Properties predicted by machine learning for possibly hypothetical materials (not calculations):

## non-crystalline Al₀.₄₃Zn₀.₂₅Si₀.₂₆P₀.₀₆O₁.₅₆₅
ML-r2SCAN+rVV10 results
remark: a learned potential made the glass
formation energy per atom: -2.8 eV/atom